At the ML-r²SCAN level, amorphous iron-gold-boron (63 at.% Fe, 28 at.% Au and 9 at.% B) (remark: a learned potential made the glass) shows a material density of 10.8 g/cm^3.
At the ML-r²SCAN level, amorphous molybdenum-yttrium-hafnium (46 at.% Mo, 40 at.% Y and 14 at.% Hf) (remark: a learned potential made the glass) shows a material density of 7.6 g/cm^3.
According to ML-r2SCAN+rVV10, melt-quenched amorphous Si30.1Al6.6O49.3N13.9 (remark: a learned potential made the glass) has a material density of 2.6 g/cm^3.
At the ML-r2SCAN+rVV10 level, melt-quenched amorphous Hf29.7Sc7.4O47.8N15.1 (remark: a learned potential made the glass) shows a material density of 8.8 g/cm^3.
According to ML-r2SCAN+rVV10, melt-quenched amorphous germanium-tellurium-selenium (47 at.% Ge, 38 at.% Te and 15 at.% Se) (remark: a learned potential made the glass) has a material density of 5.3 g/cm^3.
At the ML-r2SCAN+rVV10 level, melt-quenched amorphous Mg-Al-O (cation ratio Mg:Al = 68:32) (remark: a learned potential made the glass) shows a material density of 3.0 g/cm^3.
According to ML-r2SCAN+rVV10, amorphous Si79Al21 oxynitride with 44% N (remark: a learned potential made the glass) has a material density of 2.8 g/cm^3.
At the ML-r2SCAN+rVV10 level, melt-quenched amorphous Mg41.2Hf9.7O26.6N22.6 (remark: a learned potential made the glass) shows a material density of 4.6 g/cm^3.
According to ML-r2SCAN+rVV10, melt-quenched amorphous Sn-Zn-Ge-O (cation ratio Sn:Zn:Ge = 59:23:18) (remark: a learned potential made the glass) has a material density of 6.0 g/cm^3.
According to ML-r2SCAN+rVV10, melt-quenched amorphous Mg-Ti-O (cation ratio Mg:Ti = 54:46) (remark: a learned potential made the glass) has a material density of 3.6 g/cm^3.
At the ML-r2SCAN+rVV10 level, melt-quenched amorphous Zr-La-Ti-O (cation ratio Zr:La:Ti = 37:32:31) (remark: a learned potential made the glass) shows a material density of 5.3 g/cm^3.
At the ML-r2SCAN+rVV10 level, melt-quenched amorphous germanium-arsenic-tellurium-sulfur (21 at.% Ge, 7 at.% As, 63 at.% Te and 9 at.% S) (remark: a learned potential made the glass) shows a material density of 5.1 g/cm^3.
According to ML-r2SCAN+rVV10, melt-quenched amorphous Ti-Al-Sr-O (cation ratio Ti:Al:Sr = 54:40:6) (remark: a learned potential made the glass) has a material density of 3.7 g/cm^3.
At the ML-r2SCAN+rVV10 level, melt-quenched amorphous tin-silicon-antimony-tellurium (3 at.% Sn, 21 at.% Si, 5 at.% Sb and 71 at.% Te) (remark: a learned potential made the glass) shows a material density of 4.9 g/cm^3.
At the ML-r2SCAN+rVV10 level, melt-quenched amorphous lead-arsenic-sulfur (30 at.% Pb, 34 at.% As and 36 at.% S) (remark: a learned potential made the glass) shows a material density of 5.7 g/cm^3.
At the ML-r2SCAN+rVV10 level, melt-quenched amorphous Ta-Ba-O (cation ratio Ta:Ba = 74:26) (remark: a learned potential made the glass) shows a material density of 7.1 g/cm^3.
At the ML-r2SCAN+rVV10 level, amorphous Al57La43 oxide (remark: a learned potential made the glass) shows a material density of 4.7 g/cm^3.
At the ML-r2SCAN+rVV10 level, melt-quenched amorphous Si19.3Al13.8B8.8O29N29 (remark: a learned potential made the glass) shows a material density of 2.7 g/cm^3.
According to ML-r2SCAN+rVV10, melt-quenched amorphous arsenic-boron-tellurium (17 at.% As, 25 at.% B and 58 at.% Te) (remark: a learned potential made the glass) has a material density of 5.0 g/cm^3.
At the ML-r2SCAN+rVV10 level, melt-quenched amorphous La-doped ZrO2 (7 cation % La) (remark: a learned potential made the glass) shows a material density of 5.6 g/cm^3.
At the ML-r²SCAN level, amorphous W42Ta39Si12P7 (remark: a learned potential made the glass) shows a material density of 15.6 g/cm^3.
At the ML-r2SCAN+rVV10 level, melt-quenched amorphous indium-germanium-selenium (12 at.% In, 45 at.% Ge and 43 at.% Se) (remark: a learned potential made the glass) shows a material density of 5.1 g/cm^3.
According to ML-r2SCAN+rVV10, amorphous Ge33P15S38Te14 (remark: a learned potential made the glass) has a material density of 3.7 g/cm^3.
According to ML-r2SCAN+rVV10, melt-quenched amorphous Ga-Nb-Si-Ti-O (cation ratio Ga:Nb:Si:Ti = 75:9:9:7) (remark: a learned potential made the glass) has a material density of 4.7 g/cm^3.